At the ML-r2SCAN meta-GGA level, hexagonal Hf4N2BiAs (space group P-6m2) shows an atomization energy per atom with SOC of 5.99 eV atom⁻¹.

At the ML-r2SCAN meta-GGA level, orthorhombic Al13Ga3 (space group Amm2) shows an atomization energy per atom with SOC of 3.42 eV atom⁻¹.

At the ML-r²SCAN+rVV10 level, Li2MgBi (space group Fm-3m) shows an atomization energy per atom with SOC of 2.14 eV atom⁻¹.

At the ML-r²SCAN+rVV10 level, tetragonal tin ditelluride (SnTe2) (space group I-42d) shows an atomization energy per atom with SOC of 2.68 eV atom⁻¹.

According to ML-r²SCAN+rVV10, monoclinic SnMnTe4 (space group C2/m) has an atomization energy per atom with SOC of 2.85 eV atom⁻¹.

At the ML-r2SCAN meta-GGA level, tetragonal Ti4PRh3 (space group I4/mmm) shows an atomization energy per atom with SOC of 5.60 eV atom⁻¹.

According to ML-r2SCAN meta-GGA, tetragonal Sn2Al2Ba (space group I4/mmm) has an atomization energy per atom with SOC of 3.39 eV atom⁻¹.

At the ML-r2SCAN meta-GGA level, cubic AuCoSb (space group F-43m) shows an atomization energy per atom with SOC of 3.44 eV atom⁻¹.

At the ML-r²SCAN+rVV10 level, tetragonal TcCs2At5Cl (space group I4mm) shows an atomization energy per atom with SOC of 2.49 eV atom⁻¹.

According to ML-r2SCAN meta-GGA, Pd4Ga3Sn (space group Im-3m) has an atomization energy per atom with SOC of 3.97 eV atom⁻¹.

At the ML-r2SCAN meta-GGA level, monoclinic In8Ir2Si (space group C2/m) shows an atomization energy per atom with SOC of 3.37 eV atom⁻¹.

According to ML-r2SCAN meta-GGA, orthorhombic Ta8Al13Si3Ni12 (space group Imma) has an atomization energy per atom with SOC of 5.44 eV atom⁻¹.